These calculated values have been blurred a little, so none is exact

compound	space group	system	method	remark	result
Y2O3	-	Ga_i, q = +3, bixbyite	approximate r2SCAN	-	diffusion barrier (in all three dimensions) 0.96 eV
monoclinic HfO2	-	Ti on Hf's site next to interstitial N	approximate HSE06	Ti_Hf–N_i(-3) can rearrange into a lower defect; Ti_Hf–N_i can rearrange into a lower defect; N_i(-3) can rearrange into a lower defect; the host may rearrange around N_i(-3); N_i can rearrange into a lower defect	association energy for Ti_Hf(0) + N_i(-3) → Ti_Hf–N_i(-3) 0.61 eV
θ-Al2O3	C2/m	Hf substituting for Al adjacent to interstitial H	approximate HSE06	-	CBM-referenced depth of ε(-1/-2) -0.59 eV
SiO2	P3221	B interstitial [+3], α-quartz	approximate r2SCAN	-	migration barrier (along [0 0 1]) 0.52 eV
4H-SiC	P63mc	nearest-neighbor pair of substitutional Ti on the Si sublattice and a Be atom occupying a Si site	approximate HSE06	-	transition level above valence band (-1/-2) 1.1 eV
zinc-blende ZnS	-	vacancy on the S site beside a missing S atom	approximate HSE06	-	0/-2 thermodynamic level (from VBM) 2.8 eV
baddeleyite (ZrO2)	-	one Al atom in place of a host Zr atom next to the Cl_O substitutional defect	approximate HSE06	the host may rearrange around Al_Zr–Cl_O(+4); the host may rearrange around Al_Zr(+1); the host may rearrange around Cl_O(+3)	Fermi-level-dependent binding energy at the host's own trapped hole's level 2.4 eV
germanium	-	substitutional In on the Ge sublattice paired with S substituting for Ge	approximate HSE06	-	pair binding energy (In_Ge(-1) + S_Ge(+1) → In_Ge–S_Ge(0)) 0.91 eV
zinc-blende InP	F-43m	Sn atom occupying an In site next to Sn at an In site	approximate HSE06	-	Fermi-level-dependent binding energy at mid-gap -0.36 eV
bixbyite In2O3	-	N_O-H_i pair	approximate HSE06	-	thermodynamic +3/0 level above the valence band 1.06 eV
bulk 2H-MoS2	-	V_Mo-V_S pair	approximate HSE06	-	association energy for v_Mo(0) + v_S(0) → v_Mo–v_S(0) 2.03 eV
β-Ga2O3	-	Zr_Ga-V_Ga pair	approximate HSE06	Zr_Ga–v_Ga can rearrange into a lower defect; v_Ga can rearrange into a lower defect	pair binding energy at total charge -2 1.62 eV
zinc-blende AlAs	-	C on interstitial sites in the -2 charge state	approximate HSE06	-	rate-limiting migration barrier (in all three dimensions) 1.03 eV
2H-WS2	P63/mmc	Mo on W's site next to N on S's site	approximate HSE06	-	pair binding energy (Mo_W(0) + N_S(0) → Mo_W–N_S(0)) -0.08 eV
antiferrodistortive SrTiO3	-	Na on the Sr sublattice in the first coordination shell of the Sc_Ti substitutional defect	approximate HSE06	sensitive to the host's soft mode; the perfect host can distort, which the reference lacks; the host may rearrange around Na_Sr–Sc_Ti(0)	ε(0/-2) above the valence band maximum 0.79 eV
HfZrO4	Pc	complex of a single C atom replacing O and substitutional F on the O site at nearest-neighbour separation, an ordered alloy	approximate HSE06	-	binding energy of the -1 complex 0.48 eV
rock-salt MgO	-	complex of titanium at a magnesium site and the oxygen vacancy	approximate HSE06	-	stabilization energy of the pair in Ti_Mg(+2) + v_O(+1) → Ti_Mg–v_O(+3) -0.76 eV
rock-salt TiC	-	Mn_Ti bound to a nearest-neighbour Ti vacancy	approximate r2SCAN	The search reached its limit of time before it had tried every likely hop, so a lower path is likelier than usual; The C atoms round a vacancy of Ti can bond to each other in many ways, of which a search meets only some	migration enthalpy (in all three dimensions) 6.64 eV
2H-WSe2	-	Cl_Se-Re_W pair	approximate HSE06	-	transition level above valence band (+1/0) 0.75 eV
hexagonal GaN	-	nearest-neighbor pair of a H_i interstitial and C substituting for Ga	approximate HSE06	-	binding energy (positive if they attract) (C_Ga(+1) + H_i(-1) → C_Ga–H_i(0)) 3.14 eV
ZrSiO4	I41/amd	La on Zr's site next to interstitial H	approximate HSE06	-	binding energy (positive if they attract) (La_Zr(+1) + H_i(+1) → La_Zr–H_i(+2)) 0.36 eV
rhombohedral LaAlO3	-	missing La atom beside F replacing an O atom	approximate HSE06	-	binding energy of the +2 complex 0.57 eV
hafnon, HfSiO4	-	nearest-neighbor pair of substitutional La on the Hf sublattice and La replacing a Hf atom	approximate HSE06	-	binding energy (positive if they attract) (La_Hf(-1) + La_Hf(0) → La_Hf–La_Hf(-1)) 0.09 eV
beta-Si3N4	-	1NN complex of the Ge_Si substitutional defect with B substituting for Si	approximate HSE06	-	binding energy (attraction positive) for B_Si(-1) + Ge_Si(0) → B_Si–Ge_Si(-1) 0.75 eV
B4 ZnO	-	In on Zn's site next to Li on Zn's site	approximate HSE06	a level of Li_Zn(0) may be missing; Li_Zn probably holds its hole too weakly here	equilibrium binding energy at the valence band's top 0.62 eV
zinc-blende BAs	-	mobile interstitial Cr in the +1 charge state, unpaired electrons: 5	approximate r2SCAN	-	migration barrier (in all three dimensions) 1.57 eV
TiO2	I41/amd	+2 state of interstitial Pt, anatase	approximate HSE06	-	diffusion barrier (in all three dimensions) 1.97 eV
C	Fd-3m	extra C atom between lattice sites with Al at a site normally held by C as its nearest neighbour	approximate HSE06	-	energy gain upon Al_C(-1) + C_i(0) → Al_C–C_i(-1) 1.61 eV
silicon	-	interstitial oxygen beside sulfur in place of one silicon atom	approximate HSE06	-	fixed-charge binding energy for S_Si(+1) + O_i(0) → S_Si–O_i(+1) 0.9 eV
GaSb	-	diffusing P interstitials in charge state -1, zinc-blende	approximate r2SCAN	The final single points moved r2SCAN's barrier by +0.25 eV, so it depends on the k-points, or on which electronic state a run finds	activation energy for migration (in all three dimensions) 0.67 eV
2H-AlN	-	Hf on Al's site next to Mg on Al's site	approximate HSE06	-	binding energy, neutral complex from neutral partners 4.48 eV
rutile SnO2	-	Zn on Sn's site next to interstitial H	approximate HSE06	the host may rearrange around Zn_Sn–H_i(+1)	charge-conserving binding energy for Zn_Sn(0) + H_i(+1) → Zn_Sn–H_i(+1) 0.98 eV